Rough figures, taken from calculations and perturbed at random

We ran approximate HSE06 on a Lu atom occupying a Hf site next to an O vacancy in baddeleyite-type HfO2 and found that its 0/-1 thermodynamic level below the CBM is 1.47 eV.